- a-P-Sn-In-O (cation ratio P:Sn:In = 61:32:7): ML-r²SCAN+rVV10 (remark: a learned potential made the glass) Young's modulus (Y) 65 GPa
- a-Si₂₉.₄Zr₆Ca₄.₈O₂₈.₁N₃₁.₇: ML-r²SCAN+rVV10 (remark: a learned potential made the glass) Young's modulus (Y) 140 GPa
- a-Ge-Sb-Se (36 at.% Sb and 13 at.% Se, balance Ge): ML-r²SCAN+rVV10 (remark: a learned potential made the glass) Young's modulus (Y) 46.3 GPa
- a-Si-Zn-O (cation ratio Si:Zn = 85:15): ML-r²SCAN+rVV10 (remark: a learned potential made the glass) Young's modulus (Y) 62 GPa